Approximate values from a learned model for known or invented materials.

ML-r2SCAN meta-GGA predicts that the (021) surface of ZnCu3 (space group Pmmn) has a DFT-r2SCAN H₂O adsorption energy of -0.36 eV.
ML-HSE06 hybrid DFT gives Y₃ScZn₃HgTe₈ (space group P1̄) an ε_inf of 8.9.
ML-r²SCAN+rVV10 predicts that Ge and Si on each other's sites in Cd2GeSiAs4 (space group I-4) (charge: 0) has an antisite pair formation energy (nearby sites) of 0.02 eV.
ML-r2SCAN meta-GGA predicts that BeSnO₃ (space group P1̄) has an isotopically pure average lattice thermal conductivity at 300 K (r2SCAN, BTE) of 14.4 W/(m·K).
ML-r2SCAN meta-GGA gives Hg₃MgTe₄ (space group P4₂/nmc) an electronic part of the relative permittivity at the r²SCAN level of 10.5.
ML-r2SCAN meta-GGA predicts that YInGa2S6 (space group C2/c) has a direction-averaged coefficient of linear thermal expansion (CLTE) at 300 K of 8.4 ppm/°C.
an ML model of a learned potential predicts that Te₅₄As₂₅Si₁₃Se₈ glass has a mass per unit volume of 4.81 g/cc.
ML-r2SCAN meta-GGA predicts that S at infinite dilution in fcc zinc has an enthalpy of solution from the pure element of 0.71 eV.
an ML model of a dielectric-dependent hybrid with spin–orbit coupling predicts that PbHfO3/K0.5Ag0.5TaO3 on BiInO3(001) (remark: this method failed a lab check) has a VBO (PbHfO₃ − K₀.₅Ag₀.₅TaO₃) of 0.54 eV.
ML-HSE06 hybrid DFT predicts that the SmLuTlInO₆ (201̄) surface (space group C2/m) (from the bulk band edges) (remark: 4f levels left out) has a valence band maximum below the vacuum level of 7.12 eV.
ML-r²SCAN+rVV10 gives MgO-Ta₂O₅-TiO₂ glass (25.8 mol% Ta₂O₅ and 18.9 mol% TiO₂, balance MgO) (remark: a learned potential made the glass) a density (d) of 5.96 g/cc.
ML-HSE06 hybrid DFT predicts that Cs₃Mn₂TlI₅Br₄ (space group P1̄) has an ε_inf of 3.79.
ML-r2SCAN meta-GGA predicts that VRhIrGa (space group F4̄3m) has a predicted energy gap of 0.00 eV.
ML-r2SCAN meta-GGA predicts that Ba₂Ni₄Rh₂Cu₇ (space group R3̄m) has an E_f of 0.00 eV atom⁻¹.
ML-r²SCAN+rVV10 predicts that the CaMnSiS₄ (100) surface (space group Pmn2₁) has a valence band maximum below the vacuum level of 5.78 eV.
ML-r2SCAN meta-GGA gives Sr₂Zr₇O₁₆ (space group R3̄) an E_f of -3.69 eV atom⁻¹.